Estimated by a model fitted to DFT

Ga₂O₃ (space group C2/m), V_Ga-mediated Sb_Ga diffusion, β-phase, singly negative by ML-DFT-r2SCAN → migration barrier 3.01 eV
ordered Si₀.₅Ge₀.₅ (space group F4̄3m), Pᵢ diffusion, ordered zinc-blende, triply positive by ML-DFT-HSE06 → migration barrier 1.39 eV
GaAs, Cᵢ diffusion, doubly negative by estimated DFT-r2SCAN → migration barrier 1.03 eV
monoclinic ZrO₂ (space group P2₁/c), Si_Zr-Hᵢ pair by surrogate DFT-HSE06 (remark: shallow levels aren't counted) → (+/-) defect level below the bottom of the conduction band 1.6 eV